At the ML-HSE06+SOC level, the interface of GaAs₁₋ₓPₓ (x = 0.0625) with GaAs on a (001) In₀.₃₇₅Al₀.₆₂₅As substrate (remark: this method failed a lab check) shows a VBO (GaAs₀.₉₃₇₅P₀.₀₆₂₅ relative to GaAs) of -0.01 eV.

At the ML-r²SCAN level, bromine in silver at 400 K shows a free energy of solute segregation to grain boundaries of -0.60 eV.

According to ML-r2SCAN+D4, the (013) surface of Tm3Al3CuNi6 (Amm2) has an E_surf of 1.82 J m⁻².

According to ML-HSE, KBi₂SbO₆ (R3, rhombohedral) has a high-frequency dielectric constant of 4.44.